Surrogate-model predictions

{"formula": "4H-SiC", "case": "nearest-neighbour configuration of S substituting for C and the Se_C substitutional defect", "xc": "estimated HSE06", "complex binding energy for total charge +2 [eV]": 0.09}